# Values estimated by a neural network for known or invented materials (not simulated directly)

tetragonal Hf$_5$Te$_4$ (110) contact on tetragonal MgF$_2$ (110) by ML-r²SCAN+rVV10 with HSE06 band edges (remark: this method failed a lab check) -> Schottky barrier height for electrons 1.71 eV
I41md TaP(001) on F-43m TiCoSb(110) by ML-r²SCAN+rVV10 with HSE06 band edges (remark: this method failed a lab check) -> Schottky barrier height for electrons 0.61 eV
P63/m Ti3Se4(10-10) on F-43m InSb(110) by ML-r²SCAN+rVV10 with HSE06 band edges (remark: this method failed a lab check) -> Schottky barrier height for electrons -0.12 eV
Fm-3m Fe3Si(110) on C2/c CaGa4O7(100) by ML-r²SCAN+rVV10 with HSE06 band edges (remark: this method failed a lab check) -> Schottky barrier height for electrons 1.24 eV
trigonal PtSe$_2$ (0001) contact on hexagonal AlN (11$\bar{2}$0) by ML-r²SCAN+rVV10 with HSE06 band edges (remark: this method failed a lab check) -> Schottky barrier height for electrons 3.79 eV
orthorhombic Ni$_2$Ge (001) contact on orthorhombic BaMgF$_4$ (010) by ML-r²SCAN+rVV10 with HSE06 band edges (remark: this method failed a lab check) -> Schottky barrier height for electrons 3.11 eV
hexagonal Ru (10$\bar{1}$0) contact on cubic NaF (100) by ML-r²SCAN+rVV10 with HSE06 band edges (remark: this method failed a lab check) -> Schottky barrier height for electrons 3.44 eV
P4/mmm FePd(101) on Pnma WO3(100) by ML-r²SCAN+rVV10 with HSE06 band edges (remark: this method failed a lab check) -> Schottky barrier height for electrons -0.11 eV
hexagonal Be (0001) contact on cubic LiZnP (110) by ML-r²SCAN+rVV10 with HSE06 band edges (remark: this method failed a lab check) -> Schottky barrier height for electrons 0.70 eV
cubic ScAl$_3$ (100) contact on cubic BaSnO$_3$ (110), lattice match 3 by ML-r²SCAN+rVV10 with HSE06 band edges (remark: this method failed a lab check) -> Schottky barrier height for electrons -0.72 eV
cubic ZrB$_{12}$ (110) contact on cubic CsCl (110) by ML-r²SCAN+rVV10 with HSE06 band edges (remark: this method failed a lab check) -> Schottky barrier height for electrons 2.54 eV
cubic Pt (111) contact on orthorhombic Zr$_3$N$_4$ (100) by ML-r²SCAN+rVV10 with HSE06 band edges (remark: this method failed a lab check) -> Schottky barrier height for electrons 0.67 eV
W (110) (Im$\bar{3}$m) contact on cubic LiH (100) by ML-r²SCAN+rVV10 with HSE06 band edges (remark: this method failed a lab check) -> Schottky barrier height for electrons 0.67 eV
cubic LiTl (110) contact on orthorhombic As$_2$SO$_6$ (001) by ML-r²SCAN+rVV10 with HSE06 band edges (remark: this method failed a lab check) -> Schottky barrier height for electrons 1.75 eV
hexagonal Ta$_2$AlC (0001) contact on tetragonal AgInSe$_2$ (101), lattice match 2 by ML-r²SCAN+rVV10 with HSE06 band edges (remark: this method failed a lab check) -> Schottky barrier height for electrons -0.07 eV
tetragonal TaMoN (001) contact on rhombohedral BiFeO$_3$ (11$\bar{2}$0) by ML-r²SCAN+rVV10 with HSE06 band edges (remark: this method failed a lab check) -> Schottky barrier height for electrons 0.97 eV
I4/mmm WSi2(101) on P-3m1 SrMg2Bi2(0001) by ML-r²SCAN+rVV10 with HSE06 band edges (remark: this method failed a lab check) -> Schottky barrier height for electrons 0.49 eV
orthorhombic TiB (001) contact on rhombohedral NaScO$_2$ (10$\bar{1}$4) by ML-r²SCAN+rVV10 with HSE06 band edges (remark: this method failed a lab check) -> Schottky barrier height for electrons 1.40 eV
cubic LiZn (110) contact on tetragonal HfSiO$_4$ (101) by ML-r²SCAN+rVV10 with HSE06 band edges (remark: this method failed a lab check) -> Schottky barrier height for electrons 2.58 eV
cubic NiAl (110) contact on trigonal AlAsO$_4$ (10$\bar{1}$2), lattice match 2 by ML-r²SCAN+rVV10 with HSE06 band edges (remark: this method failed a lab check) -> Schottky barrier height for electrons 1.36 eV
tetragonal NbRu (101) contact on tetragonal Cu$_2$ZnSiTe$_4$ (001) by ML-r²SCAN+rVV10 with HSE06 band edges (remark: this method failed a lab check) -> Schottky barrier height for electrons 0.58 eV
Fm-3m TiN(100) on Fm-3m Ba2MgWO6(100) by ML-r²SCAN+rVV10 with HSE06 band edges (remark: this method failed a lab check) -> Schottky barrier height for electrons 0.36 eV
tetragonal In (110) contact on monoclinic Y$_2$SiO$_5$ (10$\bar{1}$) by ML-r²SCAN+rVV10 with HSE06 band edges (remark: this method failed a lab check) -> Schottky barrier height for electrons 2.21 eV
cubic Nb (110) contact on tetragonal Sr$_4$P$_2$O (001), lattice match 2 by ML-r²SCAN+rVV10 with HSE06 band edges (remark: this method failed a lab check) -> Schottky barrier height for electrons -0.06 eV